Surrogate-model predictions

With ML-estimated r²SCAN+rVV10, we obtain for BaCl2(001) [Pnma] deposited on BeTe(111)B [F-43m] a work of separation of 0.6 J/m^2.
With ML-estimated r²SCAN+rVV10, we obtain for ScSb(100) [Fm-3m] deposited on CuAlTe2(110) [I-42d] (remark: this method failed a lab check: work of separation) a work of separation of 0.7 J/m^2.
Calculations on ScNi2(111) [Fd-3m] deposited on Ti5Al2C3(0001) [R-3m] with ML-estimated r²SCAN+rVV10 yield a work of separation of 4.8 J/m^2.
With ML-estimated r²SCAN+rVV10, we obtain for BaZnOS(110) [Cmcm] deposited on Bi2O3(010) [P2_1/c] a work of separation of 1 J/m^2.
Calculations on Fm-3m CsF(110) on Pm-3m SrZrO3(100) with ML-estimated r²SCAN+rVV10 yield a work of separation of 1.2 J/m^2.
With ML-estimated r²SCAN+rVV10, we obtain for YB2(11-20) [P6/mmm] deposited on Na2S(111) [Fm-3m] (remark: this method failed a lab check: work of separation) a work of separation of 0.9 J/m^2.
Calculations on Nb3Si2(100) [P4/mbm] deposited on Ag2GeS3(110) [Cmc2_1] with ML-estimated r²SCAN+rVV10 (remark: this method failed a lab check: work of separation) yield a work of separation of 3.2 J/m^2.
With ML-estimated r²SCAN+rVV10, we obtain for W2C(010) [Pbcn] deposited on TmTl(111) [Pm-3m] a work of separation of 3.4 J/m^2.